Surrogate-model predictions for possibly hypothetical materials.

ML-r2SCAN with HSE06 band edges run on ZrOs2 deposited on GaN(10-10) (remark: this method failed a lab check) finished: electron barrier = 0.9 eV
ML-r2SCAN with HSE06 band edges run on VPt3 on ZnO(10-10) (remark: this method failed a lab check) finished: electron barrier = -0.1 eV
ML-r2SCAN with HSE06 band edges run on RhSi deposited on O-terminated diamond(111) (remark: this method failed a lab check) finished: electron barrier = 3.0 eV
ML-r2SCAN with HSE06 band edges run on Pt2Ga3 deposited on c-BN(001) (remark: this method failed a lab check) finished: electron barrier = 3.3 eV